These calculated values have been blurred a little, so none is exact

formula, symmetry, case, functional, remark, result
monoclinic hafnium oxide, #14, complex of an interstitial N atom and an interstitial H atom (N(i)–H(i)), approximate HSE06, H_i–N_i can rearrange into a lower defect, triple donor level (+3/+2) below E_c 4.2 eV
gallium arsenide (GaAs), -, complex of a Te-on-As substitution and a Si-on-Ga substitution (Te(As)–Si(Ga)), approximate HSE06, -, transition level (+2/0) below E_c 0.3 eV
ordered Hf0.5Zr0.5O2, #7, "complex of an interstitial H atom and a vacancy on the O sublattice (H(i)–V(O)), an ordered alloy", approximate HSE06, -, double acceptor level (-1/-2) below E_c 0.46 eV
β-gallium oxide, #12, complex of an O interstitial and a Sn-on-Ga substitution (O(i)–Sn(Ga)), approximate HSE06, Sn_Ga–O_i(+1) is lower with its parts further apart, transition level (+1/-1) below E_c 1.77 eV
4H-silicon carbide, -, complex of a C interstitial and a C interstitial (C(i)–C(i)), approximate HSE06, -, double donor level (+2/+1) below E_c 2.98 eV
alpha-quartz silica, #154, complex of an O interstitial and a Ge-on-Si substitution (O(i)–Ge(Si)), approximate HSE06, -, donor level (+1/0) below E_c 6.56 eV
rhombohedral LaAlO3, R-3c, Ca on La's site, approximate HSE06, -, acceptor level (0/-1) below E_c 4.73 eV
gallium nitride (GaN), -, complex of an In-on-Ga substitution and a C-on-Ga substitution (In(Ga)–C(Ga)), approximate HSE06, -, double donor level (+2/+1) below E_c 2.96 eV
MgO, Fm-3m, B on Mg's site next to Ti on Mg's site, approximate HSE06, B_Mg–Ti_Mg(-2) has rearranged away from the named sites; the host may rearrange around B_Mg–Ti_Mg(-2); some electrons of B_Mg–Ti_Mg(-2) may be the host's own; B_Mg–Ti_Mg can rearrange into a lower defect, double acceptor level (-1/-2) below E_c 0.49 eV
sinoite (disilicon dinitride oxide), -, complex of an O-on-N antisite defect and an O-on-N antisite defect (O(N)–O(N)), approximate HSE06, the host may rearrange around O_N–O_N(0); the host may rearrange around O_N–O_N(-1), acceptor level (0/-1) below E_c 1.71 eV
silicon (Si), -, complex of an interstitial Fe atom and a substitutional Au dopant (Fe(i)–Au(Si)), approximate HSE06, -, acceptor level (0/-1) below E_c 0.96 eV